Estimates, from a fitted model

Columns: ML-estimated lattice constant a [ångströms]; ML-estimated thermal conductivity κ [W/(m K)]; ML-estimated bulk modulus [GPa]
I4_1/amd Gd4Ge2Se3O7 9.02 2.22 105
R3m KSO2I 7.10 1.11 14.0
P4/mmm Sc2InMg 3.777 26.8 61
P6_3/mmc RbHgAs 4.624 1.43 28.8
Fm-3m MnCu2Ge 6.007 24.8 110
R-3m EuFe3 5.627 7.3 87
Fd-3m Zn3NiGa8O16 8.41 5.8 202
P4/nmm EuGeP 4.407 6.2 52
P6_3/m La3W(BrO2)3 9.31 1.38 86
P-3 CsFe(WO4)2 6.038 2.21 34.8
P4/nmm AlCrGe 3.685 6.2 99
Im-3m Ta0.4Re0.6 3.701 31.9 303
P6_3mc CsGa3S2O6F6 6.32 1.62 29.8
P4/mmm HoIrPd5 4.004 34.8 172
P42/mnm Yb2Fe2Sn 7.14 2.16 72
F-43m GaAs0.08Sb0.92 6.172 13.2 57